Formula	Symmetry	Functional	Remark	Result
FeSc(BO3)2	R-3	ML-r²SCAN+U	-	Young's modulus 238 GPa
ScTi5Al2	I4/mmm	ML-r2SCAN	-	visible light transmittance of a 10 nm film 22 %
GdTe3PbAu	P3m1	ML-r2SCAN	-	splitting between the lowest and second-lowest conduction bands 0.2 eV
Mg2Zr3Ge5	P-6m2	ML-PBEsol	-	N(EF) 0.40 per eV per atom
Rb5Au4I	P4/mmm	ML-HSE06	-	predicted smallest direct gap including spin–orbit coupling (SOC) 1.9 eV
(11-20)-oriented Ba5Er2Bi2ZrO13 surface	P6_3/mmc	ML-r2SCAN	4f levels left out	predicted surface electronic gap 2.2 eV
YPt2Zn2	I4/mmm	ML-r2SCAN	-	wavelength of the dip in reflectivity 469 nm
SrTaF7	P2_1/m	ML-r2SCAN	-	F_vib including zero-point energy at 50 K 53 meV per atom
SrTaSi	P4/nmm	ML-r²SCAN+rVV10	-	R at λ = 550 nm 42 %
Sr6SeS5	C2/m	ML-r²SCAN+rVV10	-	P-wave velocity VP 5.1 km s⁻¹
GdMg	Fm-3m	ML-r²SCAN+rVV10	-	imaginary part of the interband dielectric function at 0.5 eV 38
Li4AsNb3O12	P-3m1	ML-r2SCAN	-	ω_max 915 1/cm
GaYS3	P6_1	ML-r²SCAN shifted to the HSE06 gap	-	Abbe number 15
Y3Sc2Ir2PtZn	Amm2	ML-r2SCAN	-	imaginary part of the interband dielectric function at 1.25 eV 32
CeVZn2Pt8	P3_121	ML-r2SCAN	-	R at λ = 650 nm 61 %
BaPd3Si5	Cm	ML-r2SCAN	-	magnetization M 0.00 Bohr magnetons per atom